Estimated by a model fitted to DFT

diamond cubic silicon (space group #227), substitutional Co atom complexed with an interstitial Ni atom | ML-hybrid DFT (HSE06) | binding energy (positive if they attract) (between neutral defects): 0.36 eV
rutile germania, substitutional W on the Ge site complexed with a Ge vacancy | surrogate hybrid DFT (HSE06) | binding energy (positive if they attract) (W_Ge(+2) + v_Ge(-2) → W_Ge–v_Ge(0)): 2.88 eV
monoclinic hafnia (space group #14), substitutional Ca on the Hf site complexed with substitutional Na on the Hf site | surrogate hybrid DFT (HSE06) | binding energy (positive if they attract) (Ca_Hf(0) + Na_Hf(-1) → Ca_Hf–Na_Hf(-1)): 1.14 eV
c-indium(III) oxide, interstitial Cu atom complexed with an interstitial Ni atom | ML-hybrid DFT (HSE06) | binding energy (positive if they attract) (Cu_i(+1) + Ni_i(+2) → Cu_i–Ni_i(+3)): -0.46 eV
4H-silicon carbide, substitutional Pt on the Si site complexed with a Si vacancy | surrogate hybrid DFT (HSE06) | binding energy (positive if they attract) (Pt_Si(0) + v_Si(0) → Pt_Si–v_Si(0)): 1.04 eV
diamond-cubic germanium, substitutional Cd atom complexed with a substitutional Sn atom | ML-estimated hybrid DFT (HSE06) | binding energy (positive if they attract) (between neutral defects): 0.07 eV
zirconium dioxide (space group #14), O-vacancy-assisted migration of O-site Te, monoclinic, 2+ charge state | estimated DFT (r2SCAN) | migration barrier: 2.72 eV
gallium(III) phosphide (space group #216), P-vacancy-assisted migration of P-site Te, zinc-blende, 2+ charge state | ML-estimated DFT (r2SCAN) | migration barrier: 3.16 eV
ZrSiO4 (space group I41/amd), Ca on Si's site next to interstitial Si | ML-estimated hybrid DFT (HSE06) | binding energy (positive if they attract) (Ca_Si(-1) + Si_i(+4) → Ca_Si–Si_i(+3)): 3.47 eV
AlAs (space group F-43m), B migration by the vacancy mechanism, zinc-blende, on Al's site, paired with a vacancy of Al, charge -3 | surrogate DFT (r2SCAN) | migration barrier: 2.24 eV
corundum (aluminum oxide), substitutional Ga on the Al site complexed with substitutional Li on the Al site | ML-hybrid DFT (HSE06) | binding energy (positive if they attract) (Ga_Al(0) + Li_Al(0) → Ga_Al–Li_Al(0)): 0.09 eV
hexagonal lanthana (space group #164), substitutional P on the O site complexed with substitutional P on the O site | estimated hybrid DFT (HSE06) | binding energy (positive if they attract) (P_O(0) + P_O(0) → P_O–P_O(0)): 1.78 eV
zinc-blende gallium(III) arsenide, substitutional Cu on the Ga site complexed with an interstitial F atom | estimated hybrid DFT (HSE06) | binding energy (positive if they attract) (Cu_Ga(-1) + F_i(-1) → Cu_Ga–F_i(-2)): -0.06 eV
CuAu-I ordered GaInAs<sub>2</sub> (space group #115), substitutional Mo on the In site complexed with a Ga vacancy, ordered mixed crystal | ML-estimated hybrid DFT (HSE06) | binding energy (positive if they attract) (Mo_In(+1) + v_Ga(-3) → Mo_In–v_Ga(-2)): 0.8 eV
monoclinic gallium(III) oxide, substitutional W on the Ga site complexed with an interstitial Cr atom | ML-predicted hybrid DFT (HSE06) (remark: shallow levels aren't counted) | transition level above valence band (+1/0): 3.74 eV
wurtzite gallium(III) nitride (space group #186), substitutional Te on the N site complexed with an interstitial F atom | ML-predicted hybrid DFT (HSE06) | binding energy (positive if they attract) (Te_N(+1) + F_i(+1) → Te_N–F_i(+2)): 0.83 eV
rutile stannic oxide, substitutional F on the O site complexed with substitutional Ge on the Sn site | ML-predicted hybrid DFT (HSE06) | binding energy (positive if they attract) (Fermi level at mid-gap): 0.16 eV
TiO2 (space group I41/amd), Be migration by the vacancy mechanism, anatase, on Ti's site, paired with a vacancy of Ti, charge -6 | estimated DFT (r2SCAN) | migration barrier: 1.91 eV
wurtzite AlN (space group P63mc), vacancy of Al next to interstitial N | ML-hybrid DFT (HSE06) (remark: shallow levels aren't counted) | transition level above valence band (0/-1): 2.89 eV
ZB indium(III) phosphide, substitutional Hf on the In site complexed with substitutional Na on the In site | ML-estimated hybrid DFT (HSE06) | binding energy (positive if they attract) (between neutral defects): 1.61 eV
calcium fluoride (space group #225), substitutional Si on the Ca site complexed with an interstitial Li atom | ML-estimated hybrid DFT (HSE06) | binding energy (positive if they attract) (between neutral defects): 1.9 eV
platinum (space group #225), Pt-vacancy-assisted migration of Pt-site K, fcc | surrogate DFT (r2SCAN) | migration barrier: 1.94 eV
quartz (silicon dioxide) (space group #154), substitutional Ag on the Si site complexed with substitutional As on the O site | ML-hybrid DFT (HSE06) (remark: shallow levels aren't counted) | transition level above valence band (+1/0): 2.45 eV
cubic cadmium telluride, substitutional Mg on the Cd site complexed with substitutional Ti on the Cd site | ML-estimated hybrid DFT (HSE06) | binding energy (positive if they attract) (Fermi level at the valence band's top): 0.03 eV